Estimates, from a fitted model

Columns: ML-estimated band gap [electron volts]; ML-estimated Debye temperature [K]; ML-estimated static dielectric constant; ML-estimated formation enthalpy per atom [eV/atom]
SrLiInS<sub>2.4</sub>Se<sub>0.6</sub> = 3.1 270 11.9 -1.54
Ba<sub>0.94</sub>Sr<sub>0.06</sub>CuTeF = 2.4 210 12.4 -2.10
Co3In2Se2 = 0.40 280 30.5 -0.28
Cu<sub>0.66</sub>Fe<sub>0.34</sub>O = 1.4 370 14.3 -1.12
AlTeSeCu = 2.3 250 9.1 -0.61
Hf0.49Ti0.51Se2 (space group P-3m1) = 0.29 210 61 -1.33
HgIn<sub>8</sub>Te<sub>13</sub> = 0.9 160 14.4 -0.39
Al7CsS11 = 3.8 320 9.0 -1.45
SrSb<sub>2</sub>TeO<sub>7</sub> = 3.4 320 14.1 -1.85
Cd<sub>0.75</sub>Zn<sub>0.25</sub>Te = 1.6 170 10.2 -0.52
V<sub>2</sub>Tl<sub>4</sub>Se<sub>11</sub> = 1.1 140 19.9 -0.41
HfS<sub>0.96</sub>Se<sub>1.04</sub> = 1.5 210 27.2 -1.62
SrH<sub>4</sub>Br<sub>0.2</sub>Cl<sub>1.8</sub>O<sub>2</sub> = 6.8 300 7.8 -1.66
TmCuO<sub>2</sub> = 3.6 330 9.7 -2.68
KNaSeO<sub>4</sub> = 5.0 320 6.3 -1.61
CrBr<sub>3</sub>O<sub>9</sub> = 2.5 220 7.5 -0.33